Crystal & Symmetry & Theory & Remark & Result \\
\hline
YTe deposited on GaN(10$\bar{1}$0) & - & ML-r²SCAN with HSE06 band edges & this method failed a lab check & Schottky barrier to the valence band 2.57 eV \\
CdCuAsS3 & Pmn21 & ML-r²SCAN+rVV10 & - & mean atomic volume 21.3 Å³/atom \\
GaRhO$_{3}$ & No. 160 & ML-DD-r²SCANH with spin-orbit coupling & - & DD-r2SCANH minimum direct gap minus fundamental gap 0.295 eV \\
Ti2Si2Cl9F3 & P1 & ML-r²SCAN+U & - & glass limit of κ$_{lat}$ 0.386 W/m-K \\